Surrogate-model predictions for materials that may not exist

ML-r²SCAN predicts that an amorphous SiO2–HfO2 dielectric stack incorporating a layer of Hg–Dy–O with cation fractions of 50% Hg and 50% Dy (remark: a learned potential made the glass; this method failed a lab check; the HfO2 is largely crystalline) has a ΔVt of -0.665 V.